Bi$_{2}$Se$_{3}$ monolayer on a NiSi$_{2}$(111) electrode by ML-r2SCAN+rVV10 with HSE06 band edges (remark: this method failed a lab check) -> n-type Schottky barrier height -0.78 eV
monolayer GeS on Mg(10-10) by ML-r2SCAN+rVV10 with HSE06 band edges (remark: this method failed a lab check) -> n-type Schottky barrier height 0.61 eV
monolayer MoTe2 on Pt(100) by ML-r2SCAN+rVV10 with HSE06 band edges (remark: this method failed a lab check) -> n-type Schottky barrier height 0.82 eV
Sb$_{2}$Te$_{3}$ monolayer on a Cd(10$\bar{1}$0) electrode by ML-r2SCAN+rVV10 with HSE06 band edges (remark: this method failed a lab check) -> n-type Schottky barrier height -0.24 eV
PdSe$_{2}$ monolayer on an Al(100) electrode by ML-r2SCAN+rVV10 with HSE06 band edges (remark: this method failed a lab check) -> n-type Schottky barrier height 1.07 eV
SnO monolayer on an Al(110) electrode by ML-r2SCAN+rVV10 with HSE06 band edges (remark: this method failed a lab check) -> n-type Schottky barrier height 1.63 eV
phosphorene monolayer on a RuO$_{2}$(110) electrode by ML-r2SCAN+rVV10 with HSE06 band edges (remark: this method failed a lab check) -> n-type Schottky barrier height 0.35 eV
HfS$_{2}$ monolayer on a Ti(0001) electrode by ML-r2SCAN+rVV10 with HSE06 band edges (remark: this method failed a lab check) -> n-type Schottky barrier height 0.56 eV
monolayer GeS on Sb(01-12) by ML-r2SCAN+rVV10 with HSE06 band edges (remark: this method failed a lab check) -> n-type Schottky barrier height 1.14 eV
PdS$_{2}$ monolayer on a NiSi$_{2}$(110) electrode by ML-r2SCAN+rVV10 with HSE06 band edges (remark: this method failed a lab check) -> n-type Schottky barrier height 0.68 eV
ZrNCl monolayer on a PdTe$_{2}$ electrode by ML-r2SCAN+rVV10 with HSE06 band edges (remark: this method failed a lab check) -> n-type Schottky barrier height 0.28 eV
GeSe monolayer on a Rh(111) electrode by ML-r2SCAN+rVV10 with HSE06 band edges (remark: this method failed a lab check) -> n-type Schottky barrier height 0.79 eV
GaTe monolayer on a graphite electrode by ML-r2SCAN+rVV10 with HSE06 band edges (remark: this method failed a lab check) -> n-type Schottky barrier height 1.05 eV
Bi$_{2}$Se$_{3}$ monolayer on a Rh(100) electrode by ML-r2SCAN+rVV10 with HSE06 band edges (remark: this method failed a lab check) -> n-type Schottky barrier height -0.53 eV
PbI$_{2}$ monolayer on a Mo(110) electrode by ML-r2SCAN+rVV10 with HSE06 band edges (remark: this method failed a lab check) -> n-type Schottky barrier height 1.05 eV
Bi$_{2}$Se$_{3}$ monolayer on an Ag(110) electrode by ML-r2SCAN+rVV10 with HSE06 band edges (remark: this method failed a lab check) -> n-type Schottky barrier height -0.89 eV
HfS$_{2}$ monolayer on a ZrSiSe electrode by ML-r2SCAN+rVV10 with HSE06 band edges (remark: this method failed a lab check) -> n-type Schottky barrier height 0.29 eV
MoTe$_{2}$ monolayer on an IrTe$_{2}$ electrode by ML-r2SCAN+rVV10 with HSE06 band edges (remark: this method failed a lab check) -> n-type Schottky barrier height 0.87 eV
PdSe$_{2}$ monolayer on a RuAl(110) electrode by ML-r2SCAN+rVV10 with HSE06 band edges (remark: this method failed a lab check) -> n-type Schottky barrier height 1.00 eV
BiOCl monolayer on a Sn(100) electrode by ML-r2SCAN+rVV10 with HSE06 band edges (remark: this method failed a lab check) -> n-type Schottky barrier height -0.23 eV
WSe$_{2}$ monolayer on a Rh(111) electrode by ML-r2SCAN+rVV10 with HSE06 band edges (remark: this method failed a lab check) -> n-type Schottky barrier height 0.98 eV
monolayer WSe2 on VSe2 by ML-r2SCAN+rVV10 with HSE06 band edges (remark: this method failed a lab check) -> n-type Schottky barrier height 1.56 eV
monolayer InSe on Bi(01-12) by ML-r2SCAN+rVV10 with HSE06 band edges (remark: this method failed a lab check) -> n-type Schottky barrier height 0.22 eV
monolayer ZrNCl on Ag(111) by ML-r2SCAN+rVV10 with HSE06 band edges (remark: this method failed a lab check) -> n-type Schottky barrier height 0.12 eV